Pb<sub>4</sub>BaS<sub>5</sub> (lead barium sulfide) (I4/m, tetragonal)
functional: ML-DFT (r2SCAN)
electronic permittivity: 10

C<sub>10</sub>H<sub>20</sub>Cl<sub>3</sub>NbO<sub>2</sub> (P-1, triclinic)
functional: ML-r2SCAN and r2SCAN+rVV10
electronic permittivity: 2.8

Bi2In4S9 (P-3c1)
functional: ML-hybrid DFT (HSE06)
electronic permittivity: 9

NaPbF<sub>4</sub> (sodium lead fluoride) (I4/mcm, tetragonal)
functional: ML-DFT (r2SCAN)
electronic permittivity: 2.7

K2PrCl5 (Pnma, no. 62)
functional: ML-r2SCAN and r2SCAN+rVV10
electronic permittivity: 2.9

BeGa<sub>2</sub>In<sub>2</sub>MnSe<sub>8</sub> (P-4, tetragonal)
functional: ML-DFT (r2SCAN)
electronic permittivity by r2SCAN: 6.7

Ba6Sr3MgHgTe11 (Pna21)
functional: ML-r2SCAN and r2SCAN+rVV10
electronic permittivity: 6.1

RaLu<sub>2</sub>O<sub>4</sub> (radium lutetium oxide) (Pnma, orthorhombic)
functional: ML-hybrid DFT (HSE06)
electronic permittivity: 3.9

Br<sub>2</sub>Cr<sub>2</sub>I<sub>3</sub>Na (Pmmn, orthorhombic)
functional: ML-r2SCAN+U and HSE06
electronic permittivity: 3.9

Mg<sub>2</sub>STe<sub>3</sub>Zn<sub>2</sub> (C2, monoclinic)
functional: ML-hybrid DFT (HSE06)
electronic permittivity: 5.8

Li<sub>2</sub>SrCeF<sub>8</sub> (lithium strontium cerium fluoride) (I-4, tetragonal)
functional: ML-hybrid DFT (HSE06)
electronic permittivity: 2.3

MgAl<sub>5</sub>SnN<sub>7</sub> (magnesium aluminum tin nitride) (Imma, orthorhombic)
functional: ML-DFT (r2SCAN)
electronic permittivity: 4.8

Ba<sub>2</sub>SnTe<sub>4</sub> (barium tin telluride) (Cmm2, orthorhombic)
functional: ML-r2SCAN and r2SCAN+rVV10
electronic permittivity: 7.2

Ba<sub>2</sub>GdNbO<sub>6</sub> double perovskite (I4/m, tetragonal)
functional: ML-DFT (r2SCAN)
electronic permittivity: 4.5

Ti8Nb3V4O24 (Cm)
functional: ML-r2SCAN+U and HSE06
electronic permittivity: 6.7

Ge4S3Se (P-4m2)
functional: ML-r2SCAN and r2SCAN+rVV10
electronic permittivity: 13

AlB2Ir3S6O3 (P-1)
functional: ML-HSE06, on the structure from r2SCAN+rVV10
electronic permittivity in HSE06: 7.1

Cs6CdPb8 (C2/m)
functional: ML-DFT (r2SCAN)
electronic permittivity by r2SCAN: 10

Ba<sub>2</sub>VO<sub>4</sub> (barium vanadium oxide) (C2/m, monoclinic)
functional: ML-r2SCAN+U and HSE06
electronic permittivity: 3.6

BeClI (C2/m, monoclinic)
functional: ML-hybrid DFT (HSE06)
electronic permittivity: 3.0

Cr<sub>2</sub>O<sub>3</sub>S<sub>4</sub>Sr<sub>3</sub> (P6<sub>3</sub>, hexagonal)
functional: ML-r2SCAN+U and HSE06
electronic permittivity: 5.0

Al<sub>4</sub>Be<sub>2</sub>Ge<sub>2</sub>O<sub>3</sub>Se<sub>9</sub> (P3<sub>2</sub>, trigonal)
functional: ML-DFT (r2SCAN)
electronic permittivity by r2SCAN: 5.3

Y<sub>2</sub>MgZrO<sub>6</sub> (yttrium magnesium zirconium oxide) (P2<sub>1</sub>/c, monoclinic)
functional: ML-hybrid DFT (HSE06)
electronic permittivity: 3.9

TlAgTiF6 (P3)
functional: ML-hybrid DFT (HSE06)
electronic permittivity: 2.7